## Zn in Ta at 600 K
ML-r²SCAN results
grain-boundary segregation free energy ΔG_seg: -0.81 eV